Estimated by a model fitted to DFT

With ML-predicted r2SCAN+rVV10, we obtain for Ra(100)/SnO(001) (remark: this method failed a lab check: work of separation) a work of separation of 0.5 J/m².
With ML-predicted r2SCAN+rVV10, we obtain for Fm-3m TaC(100) on I4/mmm Ba2ZrS4(001) (remark: this method failed a lab check: work of separation) a work of separation of 0.87 J/m².
With ML-predicted r2SCAN+rVV10, we obtain for cubic CdSe(111)A/TlBiTe₂(0001) a work of separation of 0.43 J/m².
With ML-predicted r2SCAN+rVV10, we obtain for Li(100)/NiSi₂(110) a work of separation of 1.93 J/m².
Calculations on WB(112)/ZnSe₂(100) with ML-predicted r2SCAN+rVV10 (remark: this method failed a lab check: work of separation) yield a work of separation of 2.1 J/m².
With ML-predicted r2SCAN+rVV10, we obtain for Ba(110) on Zr-ended CaZrO3(010) (orthorhombic perovskite structure) (remark: this method failed a lab check: a work of adhesion's change between two substrates) a work of separation of 1.15 J/m².
With ML-predicted r2SCAN+rVV10, we obtain for LaNi₂(111)/Fe₄N(100) a work of separation of 2.93 J/m².
Calculations on Nb₂C(201)/Ru(101̄1) with ML-predicted r2SCAN+rVV10 yield a work of separation of 4.79 J/m².
Calculations on MgB₂(101̄0)/NbAs(001) with ML-predicted r2SCAN+rVV10 yield a work of separation of 5.08 J/m².
With ML-predicted r2SCAN+rVV10, we obtain for Cs₂SnCl₆(111)/cubic ZnS(111)B a work of separation of 0.45 J/m².
Calculations on Fm-3m SrS(100) on I4/mmm PbF4(001) with ML-predicted r2SCAN+rVV10 yield a work of separation of 1.05 J/m².
With ML-predicted r2SCAN+rVV10, we obtain for YIr₂(111)/PtTe(0001) a work of separation of 2.19 J/m².
Calculations on P-6m2 WC(10-10) on P21/m Nb2Se3(10-1) with ML-predicted r2SCAN+rVV10 yield a work of separation of 0.91 J/m².
With ML-predicted r2SCAN+rVV10, we obtain for AlB2-type YSi₂(101̄1)/HfSiO₄(101) (remark: this method failed a lab check: work of separation) a work of separation of 1.07 J/m².
Calculations on an Al(001) coating on Ta-terminated ε-TaN-structured TaN(0001) with ML-predicted r2SCAN+rVV10 (remark: this method has passed no lab check, and failed one on pairs that react) yield a work of separation of 4.39 J/m².
Calculations on P6/mmm YB2(11-20) on Cmcm DyCl3(010) with ML-predicted r2SCAN+rVV10 (remark: this method failed a lab check: work of separation) yield a work of separation of 0.9 J/m².
With ML-predicted r2SCAN+rVV10, we obtain for Fd-3m NdPt2(110) on P42/mnm MoO2(101) a work of separation of 2.77 J/m².
With ML-predicted r2SCAN+rVV10, we obtain for Fm-3m Mg2Ge(110) on Fd-3m MgRh2O4(110) a work of separation of 3.4 J/m².
With ML-predicted r2SCAN+rVV10, we obtain for Pr(0001)/hexagonal ZnS(101̄0) [4H polytype] (remark: this method failed a lab check: work of separation) a work of separation of 1.91 J/m².
With ML-predicted r2SCAN+rVV10, we obtain for VRh₃(110)/NdGa₂(0001) a work of separation of 4.2 J/m².
Calculations on a Li(110) coating on V₂C(111) with ML-predicted r2SCAN+rVV10 (remark: this method has passed no lab check, and failed one on pairs that react) yield a work of separation of 2.16 J/m².
With ML-predicted r2SCAN+rVV10, we obtain for In(110)/Ni₂B(101) a work of separation of 2.74 J/m².
Calculations on CdSiAs₂(101)/PdSe₂(001) with ML-predicted r2SCAN+rVV10 yield a work of separation of 0.39 J/m².
With ML-predicted r2SCAN+rVV10, we obtain for Fm-3m Pt(111) on R-3m RbErO2(0001) (remark: this method failed a lab check: work of separation) a work of separation of 0.61 J/m².